Approximate values from a learned model for known or invented materials (not simulated directly):

Within ML-r²SCAN+D3, glassy Ge₂₂Se₆₅Te₁₃ (remark: a learned potential made the glass) is found to have a formation energy per atom of -0.10 eV/atom.

the Fe₃Mo/a-ZrO₂ interface was studied in ML-r²SCAN (remark: a learned potential made the glass), where its work of separation with slabs frozen at the interface geometry equals 2.58 J m⁻².

Within ML-r²SCAN+rVV10 with HSE06 band edges, Na₄OI₂ (001) (I4/mmm) on top of PbS (100) (Fm3̄m) is found to have a ΔEv (Na₄OI₂ relative to PbS) of -1.18 eV.

Pt on Zn's site in Zn2P2O7 [C2/m] was studied in ML-DD-RSH-CAM (remark: further charges may be stable), where its acceptor ionization energy (0/-) equals 6.55 eV.